Calculated results with some random noise added

fluorite-type CaF2, oxygen interstitial migration, net charge 0 by approximate HSE06 => Em (3D) 0.7 eV
MgO [Fm-3m], Sc migration by the vacancy mechanism, rock-salt, on Mg's site, paired with a vacancy of Mg, charge -1 by approximate HSE06 => Em (3D) 2.96 eV
TiO2 [P42/mnm], La migration by the interstitial mechanism, rutile, charge +3 by approximate r2SCAN (remark: The r2SCAN search in the smaller supercell gave a path whose top lies 0.3 eV above this path's highest saddle in that same cell; r2SCAN's barrier changed by -0.38 eV from the smaller supercell to the larger, so it may not be converged in the cell's size; In r2SCAN a form with the displaced host atom further from the guest, or the host further rearranged, lies up to 0.7 eV below the lowest compact form) => Em (3D) 0.93 eV
NiSi2 [Fm-3m], Ru migration by the vacancy mechanism, fluorite-type, on Ni's site, paired with a vacancy of Ni by approximate r2SCAN (remark: The final single points moved r2SCAN's barrier by +0.33 eV, so it depends on the k-points, or on which electronic state a run finds; In r2SCAN the search met a form with two or more host atoms on other elements' sites, 2.3 eV under the path's top; The r2SCAN search in 96 sites also met a path whose top is at only about 3.0 eV) => Em (3D) 4.06 eV
wurtzite BeO, bromine interstitial migration, singly negative by approximate r2SCAN => Em (3D) 2.72 eV
hcp Ti, diffusion of the Sn_Ti-Vac_Ti complex by approximate r2SCAN => energy barrier for migration within the (0 0 1) plane 0.73 eV
rock-salt TiC, diffusion of the Nb_Ti-Vac_Ti complex by approximate r2SCAN (remark: The search reached its limit of time before it had tried every likely hop, so a lower path is likelier than usual; The C atoms round a vacancy of Ti can bond to each other in many ways, of which a search meets only some) => Em (3D) 7.25 eV
bulk 2H-WSe2, ruthenium interstitial migration, net charge 0, unpaired electrons: 2 by approximate HSE06 => energy barrier for migration within the (0 0 1) plane 0.88 eV
HfZrO4 [Pc], Na migration by the interstitial mechanism, ordered ferroelectric, charge +1 by approximate r2SCAN => energy barrier for migration along [1 0 0] 2.38 eV
HfO2 [P21/c], Sn migration by the interstitial mechanism, monoclinic, charge +4 by approximate HSE06 => energy barrier for migration within the (-1 0 2) plane 2.2 eV
zinc-blende InP, sodium interstitial migration, singly positive by approximate r2SCAN => Em (3D) 1.05 eV
fcc Ir, nitrogen interstitial migration by approximate r2SCAN => Em (3D) 2.07 eV